| Compound | Symmetry | Functional | Hydrostatic bulk modulus [GPa] |
|---|---|---|---|
| BaLa2ZnO5 | Pnma, #62 | ML-r2SCAN meta-GGA | 115 |
| PdSiSe3 | C2/m, #12 | ML-r²SCAN+rVV10 | 20 |
| Ca5YMg4 | P4/mmm, #123 | ML-r2SCAN meta-GGA | 26 |
| TaCr2B6 | P6/mmm, #191 | ML-r2SCAN meta-GGA | 246 |
| Ba3HfFe2Se2O6 | P4/mmm, #123 | ML-r2SCAN meta-GGA | 87 |
| Ba10RuO11 | Immm | ML-r2SCAN meta-GGA | 79 |
| GdAuB | P6_3/mmc, #194 | ML-r2SCAN meta-GGA | 112 |
| Ta5Mo2 | C2/m, #12 | ML-r2SCAN meta-GGA | 225 |
| Cs2CO3 | P2_1/c, #14 | ML-r2SCAN meta-GGA | 20 |
| Ca4IrO3 | Cmmm, #65 | ML-r2SCAN meta-GGA | 98 |
| MgSn6Ge6Ir8Au | P1 | ML-r2SCAN meta-GGA | 152 |
| Mg8Lu2O | C2/m, #12 | ML-r²SCAN+rVV10 | 49 |
| Ba8PdAgAu2 | P2/m, #10 | ML-r2SCAN meta-GGA | 16 |
| Ba7SrCr8Ag4Pd28 | I4/mcm | ML-r²SCAN+U | 91 |
| Sr6La4Pd5Pt15 | P-6m2 | ML-r2SCAN meta-GGA | 119 |
| CuFeO3 | P6_3/mmc, #194 | ML-r²SCAN+U | 194 |
| ScCr2Al20 | Fd-3m | ML-r2SCAN meta-GGA | 94 |
| Sm3MgInS7 | P6_3, #173 | ML-r2SCAN meta-GGA | 64 |
| CrRuAl12 | Amm2, #38 | ML-r2SCAN meta-GGA | 110 |
| C8H8Br2TlN2S2 | P-1, #2 | ML-r²SCAN+rVV10 | 12 |
| PtRhAu6 | P4/mmm | ML-r2SCAN meta-GGA | 174 |
| Mg3Ca2Si2N6 | C2/c | ML-r2SCAN meta-GGA | 126 |
| CoTa4Te8 | P63/mmc | ML-r2SCAN meta-GGA | 60 |
| alpha-GaF3 | - | ML-r2SCAN meta-GGA | 38 |
| SrPd2Zn | P4mm, #99 | ML-r2SCAN meta-GGA | 66 |
| GaSF | Pnnm | ML-r²SCAN+rVV10 | 35 |
| Hf2Ti2ZnNi5Pt2 | R3m, #160 | ML-r2SCAN meta-GGA | 191 |
| Sc2Mg3Ge4 | C2/m, #12 | ML-r2SCAN meta-GGA | 67 |
| SbP2Te7 | C2, #5 | ML-r²SCAN+rVV10 | 19 |
| Y5GeSe5 | C2/m | ML-r²SCAN+rVV10 | 66 |
| N4Au5 | I4/mmm, #139 | ML-r2SCAN meta-GGA | 124 |
| NiCdIn4 | I4/mcm | ML-r2SCAN meta-GGA | 65 |